Rough figures, taken from calculations and perturbed at random.

As for interstitial hydrogen at the interface of Si$_{0.5}$Ge$_{0.5}$ grown on (001)-oriented germanium (impurity sheet density 1.55×10¹⁴ cm⁻²) (remark: the alloy is an ordered stand-in), the partition energy (inside Si0.5Ge0.5 less inside Ge) with approximate HSE06 comes out at about -0.18 eV.
The approximate HSE06 data give the transition level below conduction band (+2/+1) for Sn on Hf's site next to W on Hf's site in monoclinic HfO2 (P21/c) as 2.52 eV.
In the approximate PBE0 description of the vacancy-F pair (V$_\text{O}$–F$_\text{O}$) in Si$_{2}$N$_{2}$O (Cmc2$_{1}$), the transition level above valence band (+3/+1) is about 1.0 eV.
The segregation energy per defect for a Σ5 twist (100) grain boundary in Cu with S in hole 1 and S for its tight atom, according to approximate r2SCAN (Ansatz, relaxing), is -0.60 eV.
Based on approximate HSE06, the transition level below conduction band (0/-1) for the vacancy-B pair (V$_\text{O}$–B$_\text{Si}$) in Si$_{2}$N$_{2}$O (Cmc2$_{1}$) is estimated at about 2.85 eV.
The approximate HSE06 number for the binding energy (positive if they attract) (between neutral defects) of the S-N pair (S$_\text{C}$–N$_\text{C}$) in 4H-SiC is 0.4 eV.
Here the free energy of segregation to grain boundaries for Ga in Co at 750 K is given by approximate r2SCAN as -0.2 eV.
The approximate HSE06 value of the energy relative to the main interface site (as an interstitial, in the interface) for interstitial bromine at the interface of Si$_{0.5}$Ge$_{0.5}$ grown on (001)-oriented germanium (impurity sheet density 1.55×10¹⁴ cm⁻²) (remark: the alloy is an ordered stand-in) is 0.0 eV.
The approximate HSE06 value of the transition level above valence band (+2/0) for Sn on Si's site next to interstitial Si in diamond cubic Si (Fd-3m) is about 0.77 eV.
Applied to migration of the Ni interstitial in cuprite Cu$_{2}$O (Pn-3m, q = 0) (remark: At the highest saddle the closed shell isn't the lowest electronic state), approximate HSE06 gives the migration barrier (in all three dimensions) as about 0.8 eV.
With the approximate HSE06+SOC functional, the electron barrier from the first layer into the second for the AlAs$_{0.625}$Sb$_{0.375}$/GaAs$_{0.1875}$Sb$_{0.8125}$ heterojunction, pseudomorphic on AlAs$_{0.4375}$Sb$_{0.5625}$(001) works out to -0.2 eV.
For a system consisting of a vertical GaS/Mo$_{0.75}$W$_{0.25}$Se$_{2}$ heterostructure of monolayers, the approximate r2SCAN+rVV10 with HSE06 band edges electron barrier from the lower sheet into the upper is 0.42 eV.
Question: For Co3Hf on amorphous ZrO2 (remark: a learned potential made the glass), what is the unrelaxed work of separation in approximate r2SCAN? Answer: 3.45 J/m².
For the hole barrier from the first layer into the second for Na0.5Ag0.5NbO3/NaTaO3 on SrTiO3(001), the approximate dielectric-dependent hybrid+SOC value is about 0.9 eV.
Next is the vacancy-N pair (V$_\text{O}$–N$_\text{O}$) in ordered Hf$_{0.5}$Zr$_{0.5}$O$_{2}$ (Pc, ordered mixed crystal) (remark: a level of N_O–v_O may be missing), where approximate HSE06 puts the binding energy (positive if they attract) (N_O(-1) + v_O(+2) → N_O–v_O(+1)) at about 1.10 eV.
This section concerns the Ti-C pair (Ti$_\text{Si}$–C$_\text{Si}$) in beta-Si$_{3}$N$_{4}$ (P6$_{3}$/m), whose transition level below conduction band (0/-1) in approximate HSE06 is 2.55 eV.
For the LaSF (001) (P4/nmm)/Zn$_{2}$SnO$_{4}$ (010) (Imma) [spinel (110)] interface, the approximate r2SCAN+rVV10 with HSE06 band edges valence offset (film less substrate) is about 0.71 eV.
[approximate HSE06] The binding energy (positive if they attract) (between neutral defects) for an oxygen divacancy (V$_\text{O}$–V$_\text{O}$) in α-Al$_{2}$O$_{3}$ is about 0.7 eV.
